Rough figures, taken from calculations and perturbed at random

Compound & Space group & Case & Functional & Remark & Result \\
\hline
β-Ga2O3 & - & nearest-neighbour configuration of a single Li atom replacing Ga and the O vacancy & approximate HSE06 & - & binding energy for E_F pinned at the conduction band's bottom 1.08 eV \\
wurtzite GaN & - & Cd occupying one Ga site and substitutional Cd on the Ga site on neighbouring sites & approximate HSE06 & - & binding energy (positive if they attract) (Cd_Ga(0) + Cd_Ga(0) → Cd_Ga–Cd_Ga(0)) 0.86 eV \\
m-HfO2 & - & F_O-H_i complex & approximate HSE06 & - & binding energy (positive if they attract) (Fermi level at the host's own trapped hole's level) -0.17 eV \\
wurtzite AlN & P63mc & vacancy on the N sublattice as a nearest neighbour of the V_Al defect & approximate HSE06 & v_Al can rearrange into a lower defect & binding energy for v_Al(+1) + v_N(+1) → v_Al–v_N(+2) 3.02 eV \\